Values estimated by a neural network for known or invented materials (not first-principles results):

| Crystal | Space group | Case | Method | ω at 90% κph accumulation [cm⁻¹] |
|---|---|---|---|---|
| Mg2CoCr3Se8 | R-3m | for T = 300 K | ML-r²SCAN | 111 |
| Ca2Bi2S5 | P-3m1 | for T = 300 K | ML-r²SCAN+rVV10 | 137 |
| Tl3ZnCdBrN2Cl4 | Imm2 | for T = 300 K | ML-r²SCAN+rVV10 | 184 |
| Tl2Te3O7 | P-1 | for T = 300 K | ML-r²SCAN | 348 |
| NaZn2ScS4 | I-42m | for T = 300 K | ML-r²SCAN+rVV10 | 121 |
| Cu2CoCrO4 | P-3m1 | for T = 300 K | ML-r²SCAN+U | 259 |
| Y2Co(SeO4)2(TeO3)2 | P-1 | for T = 300 K | ML-r²SCAN+U | 225 |
| LaSc3Te5O | C2/m | at 300 K | ML-r²SCAN+rVV10 | 124 |
| BeInGaO4 | Pnma | for T = 300 K | ML-r²SCAN | 171 |
| Sc2GeO5 | P21/c | for T = 300 K | ML-r²SCAN | 203 |
| Ti3Ru4Bi4 | I-42m | for T = 300 K | ML-r²SCAN | 91 |
| Zn2Fe3TeO8 | R-3m | for T = 300 K | ML-r²SCAN+U | 145 |
| CdZrTeO6 | P-31c | for T = 300 K | ML-r²SCAN | 214 |
| TbMn2O5 | Pbam | for T = 300 K | ML-r²SCAN+U | 179 |
| BaCoVF6 | P-31c | at 300 K | ML-r²SCAN+U | 157 |
| ZnBe2Te3 | P63mc | for T = 300 K | ML-r²SCAN+rVV10 | 102 |
| Ca2N2S | P-3m1 | for T = 300 K | ML-r²SCAN | 210 |
| La2AsN | R3m | for T = 300 K | ML-r²SCAN+rVV10 | 129 |
| Ca18Sc6Ga9Ag3As4Se18 | Cm | for T = 300 K | ML-r²SCAN | 122 |
| Ti4Cu3NiO12 | P21 | for T = 300 K | ML-r²SCAN | 196 |
| Ba3Fe9Ru8O24 | R3 | for T = 300 K | ML-r²SCAN+U | 134 |
| La4O4Se2S | Amm2 | for T = 300 K | ML-r²SCAN | 214 |
| K2MgAu4Te4 | Ibam | for T = 300 K | ML-r²SCAN | 77 |
| Cu15Bi6Sb4O40 | Cmce | at 300 K | ML-r²SCAN+U | 156 |
| Dy2SiO4S | Pbcm | at 300 K | ML-r²SCAN | 214 |
| MnAlBO5 | P-1 | for T = 300 K | ML-r²SCAN+U | 303 |
| Pb2Se2S3O3 | R3 | for T = 300 K | ML-r²SCAN | 116 |
| KCoO2 | R-3m | at 300 K | ML-r²SCAN+U | 312 |
| MnFeY(PO4)3 | R3c | for T = 300 K | ML-r²SCAN+U | 197 |
| Ba6SrO7 | P-3m1 | for T = 300 K | ML-r²SCAN | 226 |
| Ce2ZrS5 | Pnma | for T = 300 K | ML-r²SCAN | 121 |
| MgZnScAlSe5 | R3m | for T = 300 K | ML-r²SCAN+rVV10 | 107 |